formula	symmetry	case	functional	result
LaY₃S₂Cl₄O₂	P6₂22, no. 180	-	ML-r2SCAN+rVV10	cohesive energy with SOC 5.9 eV per atom
Ba6Mg7H26	C2/m	(001) surface, from the bulk band edges	ML-DFT-r2SCAN	electron affinity (EA) 1.5 eV
LiSr₂Nb₃O₁₀	P4/mmm, no. 123	-	ML-DFT-r2SCAN	electron mass m* in the basal (ab) plane 0.3 m_0
C20H16N14Ni	P-1	-	ML-r2SCAN+rVV10 shifted to the HSE06 gap	refractive index n in the crystallographic c direction at λ = 589 nm 1.8
CoAs₈	I4/mmm, no. 139	-	ML-DFT-r2SCAN	phonon free energy at 298 K -26 meV atom⁻¹
ZnMo₂O₅	Immm, no. 71	-	ML-DFT-r2SCAN	N(E_F) 0.21 per eV per atom
Ca₂Au₄Ge₃As	P-4m2, no. 115	-	ML-DFT-r2SCAN	average imaginary part of the interband relative permittivity (800–2500 nm) 38
Sr₂AuNi₇	P-4m2, no. 115	-	ML-DFT-r2SCAN	N(E_F) 0.8 per eV per atom